Estimates, from a fitted model

Columns: ML-estimated band gap energy [eV]; ML-estimated Debye temperature [K]; ML-estimated bulk modulus [GPa]; ML-estimated volume per atom [Å³]
Ca0.25Ba0.75F2 = 10.4 315 62 17.66
CuSb(PS3)2 = 1.7 237 26 21.8
Os1.96Nb0.04N2EuF9 = 2.2 215 31 15.13
CsBrO2F2 = 5.0 155 13 20.5
Ti3N4 (titanium nitride) (I-43d) = 0.9 765 250 9.27
RbLu(SeO3)2 = 4.9 241 31 17.19
Ga2Cu0.8Ba0.2O4 (gallium copper barium oxide) (Fd-3m) = 2.6 518 180 10.55
Ti3Fe2B2F22 = 2.7 318 28 13.40
BeAg2SnSe4 = 1.6 202 52 23.9
ZnFeSO = 2.0 337 90 15.67
SmBiO3 (samarium bismuth oxide) = 2.8 280 80 15.67
Bi2SeP2O11 = 3.9 331 75 13.20
Gd1.9Y0.1O3 = 5.5 378 130 15.71
RbCdAgO2 (rubidium cadmium silver oxide) = 2.3 201 48 19.18
K2Ag3Sb3S6.9Te0.1 = 2.0 174 23 25.2
Cs5Ce2Ag15Se13 (cesium cerium silver selenide) = 1.3 150 33 26.8
Cs0.4K0.6SbS2O8 = 4.6 262 24 15.22
SrCa2Si2O7 = 6.8 516 100 13.64
Ba5(Al2Se5)2 = 3.0 186 34 29.5
Ag0.65Au0.45I1.96Al0.04 = 1.1 110 16 34.3
Li1.8S0.9O0.1 = 4.3 576 43 14.84
CaSc2As2O7 = 4.1 399 77 14.03
La0.74Ti1.26O2.28N0.66 (Imma) = 1.0 521 160 12.32
Mg0.2Mn0.8GeN2 = 2.8 546 160 12.09
CaNd0.15Ga1.85S4 (calcium neodymium gallium sulfide) = 3.6 299 46 22.3
NiCuSeF = 1.3 269 90 13.93
Ag2ZnSiTe4 = 1.6 179 43 29.0
Li4TiTe4 (lithium titanium telluride) = 1.6 179 19 27.2
Si0.81Sn0.19 = 0.78 448 80 22.3
EuGd4Ga3SbSe13 = 1.6 211 53 25.3
YCuP2Se6 (P-31c) = 1.8 185 32 24.4
ZnRh0.5Ga1.5O4 (zinc rhodium gallium oxide) = 2.9 491 190 10.60